Estimates for ideal, clean interfaces

Formula & Theory & Remark & Work of separation [J/m²] \\
\hline
P63/mmc Ho(0001) on C2/m AlNbO4(110) & ML-estimated r²SCAN+rVV10 & this method failed a lab check: work of separation & 2.33 \\